ML-hybrid DFT (HSE06) predicts that Y on Ba's site in Ba2Ge (space group Pnma) (remark: further charges may be stable) has a (1+/0) level relative to the valence band maximum of 0.31 eV. ML-r2SCAN with HSE06 band edges predicts that interstitial O in Bi2O2(SO4) (space group C2/c) (remark: further charges may be stable) has a (1+/0) level relative to the valence band maximum of 0.65 eV. ML-r2SCAN+rVV10 with HSE06 band edges predicts that N vacancy in AlN (space group P63/mmc) (remark: further charges may be stable) has a (1+/0) level relative to the valence band maximum of 4.48 eV. ML-hybrid DFT (HSE06) predicts that Pm substituting for Cd (PmCd) in MgCd2Te3 (space group Cc, monoclinic) (remark: further charges may be stable; 4f levels left out) has a (1+/0) level relative to the valence band maximum of 2.12 eV. ML-r2SCAN with HSE06 band edges gives antisite S on the Cd sublattice (SCd) in Cd4ZnS5 (space group P1, triclinic) (remark: further charges may be stable) a (1+/0) level relative to the valence band maximum of 0.71 eV. ML-hybrid DFT (HSE06) predicts that the H interstitial (H_i) in Hf2RhIrAs2 (space group Pm, monoclinic) (remark: further charges may be stable) has a (1+/0) level relative to the valence band maximum of 0.51 eV. ML-hybrid DFT (HSE06) gives Si substituting for Ga (SiGa) in SrGa2Mg2S8 (space group Pmc2_1, orthorhombic) (remark: further charges may be stable) a (1+/0) level relative to the valence band maximum of 2.44 eV. ML-DD-RSH-CAM predicts that a P-site vacancy (VP) in CdZnGe2P4 (space group I-4, tetragonal) (remark: further charges may be stable) has a (1+/0) level relative to the valence band maximum of 0.51 eV. ML-hybrid DFT (HSE06) predicts that Li substituting for Ca (LiCa) in Ba2CaAl2As4 (space group C2/m, monoclinic) (remark: further charges may be stable) has a (1+/0) level relative to the valence band maximum of 0.01 eV. ML-hybrid DFT (HSE06) gives Sb substituting for Ge (SbGe) in germanium(IV) sulfide (space group Fdd2, orthorhombic) (remark: further charges may be stable) a (1+/0) level relative to the valence band maximum of 1.81 eV. ML-r2SCAN with HSE06 band edges gives Zr substituting for Sc (ZrSc) in scandium sesquisulfide (space group P-1, triclinic) (remark: further charges may be stable) a (1+/0) level relative to the valence band maximum of 2.10 eV. ML-hybrid DFT (HSE06) predicts that the H interstitial (H_i) in HgCd3Se4 (space group Pmn2_1, orthorhombic) (remark: further charges may be stable) has a (1+/0) level relative to the valence band maximum of 1.15 eV. ML-r2SCAN with HSE06 band edges predicts that Mn substituting for Cu (MnCu) in copper(I) aluminate (space group R-3m, rhombohedral) (remark: further charges may be stable) has a (1+/0) level relative to the valence band maximum of 1.95 eV. ML-hybrid DFT (HSE06) predicts that Au substituting for Ge (AuGe) in ScGeLuO5 (space group P3_1, trigonal) (remark: further charges may be stable) has a (1+/0) level relative to the valence band maximum of 1.41 eV. ML-hybrid DFT (HSE06) predicts that Mn on Al's site in InAl2P3 (space group Cc) (remark: further charges may be stable) has a (1+/0) level relative to the valence band maximum of 0.13 eV. ML-r2SCAN with HSE06 band edges predicts that interstitial H in Si (space group Fd-3m) (remark: further charges may be stable) has a (1+/0) level relative to the valence band maximum of 0.76 eV.